formula  functional  specific mass [g/cm^3]
amorphous Se61Si39  an ML model of a learned potential  3.03